Neural-network predictions for known or invented materials (not simulated directly)

Calculations on hexagonal LaZn5(10-10) deposited on cubic Na2S(111) with ML-r²SCAN+rVV10 (remark: this method failed a lab check) yield a work of separation of 0.75 J/m².

Calculations on Y as a dilute alloying solute in hexagonal La (lanthanum metal) (No. 194) with ML-r2SCAN meta-GGA yield a heat of solution from its element of 0.16 eV.

Calculations on a tetragonal HgCdTe2(001) [zincblende (100)]/rhombohedral CaCN2(01-12) junction with ML-r²SCAN+rVV10 with HSE06 band edges yield a valence offset (film less substrate) of 0.80 eV.

Calculations on cubic La2Be3Ge3O12 (No. 230) with ML-r2SCAN meta-GGA yield a bulk modulus of 157 GPa.

Calculations on a sulfur interstitial in monoclinic C6H8N2OS (No. 14) with ML-HSE06 hybrid DFT (remark: further charges may be stable) yield a transition level above valence band (+1/0) of 0.49 eV.

With ML-r²SCAN+rVV10, we obtain for a-GeTeSe (atomic ratio Ge:Te:Se = 16:13:71) (remark: a learned potential made the glass) a Young's modulus of 13.9 GPa.

Calculations on monoclinic Mn4Pt2In2Rb7I5 (No. 12) with ML-r²SCAN+rVV10 yield a shear modulus of 8.2 GPa.

With ML-r²SCAN+rVV10, we obtain for an orthorhombic GaNd2Te(010) slab (No. 63) a surface energy of 0.48 J/m2.

With ML-r2SCAN meta-GGA, we obtain for triclinic OsGaNb4O9 (No. 2) an estimated band gap of 0.00 eV.

With ML-HSE06 hybrid DFT, we obtain for rhombohedral Ag3TbS3 (No. 148) (remark: 4f levels left out) an estimated band gap of 2.04 eV.

Calculations on a-Bi–Al–Y–O–N (31.8 at.% Bi, 8.6 at.% Al, 5 at.% Y, 27.3 at.% O and 27.3 at.% N) with ML-r²SCAN+rVV10 (remark: a learned potential made the glass) yield a density of 7.13 g/cm³.

With ML-HSE06 hybrid DFT, we obtain for a rhombohedral FeZnO2(11-20) slab (No. 166) (from the bulk band edges) an ionization energy of 4.64 eV.

Calculations on an orthorhombic IrGaSe3(001) slab (No. 62) with ML-r²SCAN+rVV10 yield a surface energy of 0.27 J/m2.

Calculations on cubic GaAs(110) deposited on cubic Si(110), fit 2 with ML-r²SCAN+rVV10 (remark: this method failed a lab check) yield a work of separation of 2.42 J/m².

With ML-r²SCAN, quasi-harmonic to first order, we obtain for monoclinic CeSbOSe2 (No. 11) a mean linear thermal expansion at 300 K by r2SCAN of 15.8 10⁻⁶/K.

Calculations on ScLaSi (P-62m) with ML-r2SCAN meta-GGA yield a plasma frequency of 1.61 eV.

Calculations on an orthorhombic Pt7RhY2(010) slab (No. 65) with ML-r2SCAN meta-GGA yield a surface energy of 1.65 J/m2.

With ML-r²SCANh, we obtain for Ba2BiAsO6 (R-3) an electronic permittivity of 4.97.

With ML-r²SCAN+rVV10 with HSE06 band edges, we obtain for Cr(110) deposited on BaO(001) an electron barrier of 0.50 eV.

Calculations on a-Ca16.9Si16.1Al7.2O59.8 with ML-r²SCAN+rVV10 (remark: a learned potential made the glass) yield a Young's modulus of 77 GPa.

Calculations on tetragonal PtSn4Ni24Zr3 (No. 99) with ML-r2SCAN meta-GGA yield a formation energy of -0.23 eV/atom.

With an ML model of a dielectric-dependent hybrid + spin-orbit coupling, we obtain for an YScO3/CaHfO3 heterostructure on SrTiO3(001) (remark: this method failed a lab check) an electron barrier from the first layer into the second of -0.55 eV.

With ML-RPBE, we obtain for a rhombohedral Sn2Zr3N2(01-15) slab (No. 166) an adsorption energy of H by RPBE of -0.34 eV.

Calculations on a-Zn34.7Ga12.2O53.1 with ML-r2SCAN meta-GGA (remark: a learned potential made the glass) yield a static dielectric constant of 12.0.

Calculations on monoclinic C4H6N4O (No. 14) with ML-r2SCAN meta-GGA yield a static dielectric constant of 4.00.

Calculations on Sc2ZnGa2 (P4/mbm) with ML-r2SCAN meta-GGA yield a formation energy of -0.59 eV/atom.

With ML-r2SCAN meta-GGA, we obtain for Ca4Cr3InSn8 (Cm) a formation energy of -0.33 eV/atom.

With ML-r2SCAN meta-GGA, we obtain for the (011) surface of FrCs3P4H8O8 (Pnma) (from the bulk band edges) an ionization energy of 5.73 eV.

Calculations on NiAuIn2 (Fm-3m) with ML-r2SCAN meta-GGA yield a bulk modulus of 112 GPa.

Calculations on Ba3Ca2Ge5N10 (Cmce) with ML-r²SCANh yield a static dielectric constant of 17.2.

With ML-HSE06 + spin-orbit coupling, we obtain for a Ga0.875Al0.125N/In0.1875Al0.375Ga0.4375N heterostructure on GaN(0001) (remark: this method failed a lab check) an electron barrier from the first layer into the second of -0.25 eV.

Calculations on Ba4Cr3GaAsN3 (Pna21) with ML-HSE06 hybrid DFT yield an estimated band gap of 0.00 eV.